Pt9 Sn1 Zr2 (space group P4/mmm, tetragonal) by ML-r²SCAN -> estimated band gap 0.00 eV
LiAlGe3Mo3Os (space group I-4m2) by ML-r²SCAN -> estimated band gap 0.00 eV
Eu5Bi3 (space group P63/mcm) by ML-r²SCAN+rVV10 -> estimated band gap 0.00 eV
Au1 Se3 (space group P2_1/m, monoclinic) by ML-optB88-vdW -> estimated band gap 0.00 eV
Be1 N1 Pd1 (space group F-43m, cubic) by ML-r²SCAN -> estimated band gap 0.00 eV
Bi2 Li3 N4 Y1 (space group P222_1, orthorhombic) by ML-r²SCAN -> estimated band gap 1.06 eV
As2 Cu3 O8 Zr1 (space group P2_1, monoclinic) by ML-r²SCAN+U -> estimated band gap 1.30 eV
C1 In1 Ti1 Zr1 (space group P4/nmm, tetragonal) by ML-r²SCAN -> estimated band gap 0.00 eV
Mn4Zn3Ga (space group Im-3m) by ML-r²SCAN -> estimated band gap 0.00 eV
Ge2 O5 Re1 (space group P2_1/c, monoclinic) by ML-r²SCAN -> estimated band gap 0.75 eV
Ba6RhPt2 (space group F-43m) by ML-r²SCAN -> estimated band gap 0.00 eV
C1 Co4 Fe4 N1 (space group P2_1/m, monoclinic) by ML-r²SCAN -> estimated band gap 0.00 eV